Machine-learning estimates, not calculations

InGaZnO4 (space group P2/m), Na on Zn's site next to Sr on In's site, an ordered alloy by estimated hybrid DFT (HSE06) → association energy for Na_Zn⁰ + Sr_In⁰ ⇌ (Na_Zn-Sr_In)⁰ (isolated defects minus complex) 0.3 eV